{"compound": "CaMg3SiN4", "space_group": "I41/a", "system": "point defect C_N", "method": "ML-r2SCAN with HSE06 band edges", "remark": "further charges may be stable", "(1-/0) CTL below the CBM [eV]": 2.07}
{"compound": "YCuO2", "space_group": "P63/mmc", "system": "point defect H_i", "method": "ML-DFT-HSE06", "remark": "further charges may be stable", "(1-/0) CTL below the CBM [eV]": 1.84}